Estimates, from a fitted model

In hexagonal AsMoY (P63/mmc) the ML-estimated transverse sound velocity is 3.0 km/s at room temperature.